Formula & Functional & Remark & Effective work function (EWF) [eV] \\
\hline
LaNi on amorphous SiO2 & ML-r2SCAN & a learned potential made the glass; this method failed a lab check & 3.03 \\
largely disordered Pt3Sr on amorphous HfO2 & ML-r2SCAN & a learned potential made the glass; this method failed a lab check & 4.24 \\
crystalline Au3Cu/amorphous HfO2 interface & ML-r2SCAN & a learned potential made the glass; this method failed a lab check & 4.88 \\
Au3Hf on amorphous SiO2 & ML-r2SCAN & a learned potential made the glass; this method failed a lab check & 4.32 \\
crystalline Zr3Tl/amorphous Al2O3 interface & ML-r2SCAN & a learned potential made the glass; this method failed a lab check & 3.70 \\
crystalline Mo3AlC4/amorphous ZrO2 interface, interfacial oxygen 2 nm⁻² & ML-r2SCAN & a learned potential made the glass; this method failed a lab check & 3.91 \\
largely disordered Pb3Ru on amorphous Al2O3 with 4.5 O/nm² between them & ML-r2SCAN & a learned potential made the glass; this method failed a lab check & 4.63 \\
largely disordered NiSr on amorphous HfO2 & ML-r2SCAN & a learned potential made the glass; this method failed a lab check & 3.35 \\